# ML estimates (not simulated directly)

crystal & space group & theory & result \\
\hline
Mg$_4$AlInP$_2$N$_8$ & P-1, No. 2 & ML-DFT (r2SCAN) & electronic permittivity by r2SCAN 4.37 \\
SrCrTi(PO$_4$)$_3$ & R3c, No. 161 & ML-hybrid DFT (HSE06) & electronic permittivity 3.13 \\
Zn$_3$AlPS$_3$ & Amm2, No. 38 & ML-DFT (r2SCAN) & electronic permittivity by r2SCAN 5.85 \\
Tl2SnF6 & P4/nmm & ML-hybrid DFT (HSE06) & electronic permittivity 2.74 \\
Ba$_2$Cr$_3$Cd$_3$Hg$_4$O$_{18}$ & P-1, No. 2 & ML-hybrid DFT (HSE06) & electronic permittivity 3.98 \\
Mg$_3$Te$_2$S & Cc, No. 9 & ML-r2SCAN and r2SCAN+rVV10 & electronic permittivity 4.71 \\
CaC2Te2O6F6 & R-3 & ML-r2SCAN and r2SCAN+rVV10 & electronic permittivity 2.68 \\
Na$_8$HfSi$_6$O$_{18}$ & R-3m, No. 166 & ML-hybrid DFT (HSE06) & electronic permittivity 2.48 \\
SrNbF$_7$ & P2$_1$/m, No. 11 & ML-hybrid DFT (HSE06) & electronic permittivity 2.41 \\
Sc$_3$O$_3$(AsO$_4$) & R3m, No. 160 & ML-hybrid DFT (HSE06) & electronic permittivity 3.42 \\
Cs12K3RbSn4O16 & Fdd2 & ML-hybrid DFT (HSE06) & electronic permittivity 2.93 \\
KLiGaF$_5$ & P2$_1$/c, No. 14 & ML-hybrid DFT (HSE06) & electronic permittivity 1.95 \\